Surrogate-model predictions

surrogate r2SCAN+rVV10 gives Pt3Sn(111) on TiSi(110) (remark: this method has passed no lab check, and failed one on pairs that react) an ideal work of separation of 3.31 J m-2. surrogate r2SCAN+rVV10 predicts that a film of cubic VH2(110) on cubic Ir(111) has an ideal work of separation of 4.3 J m-2.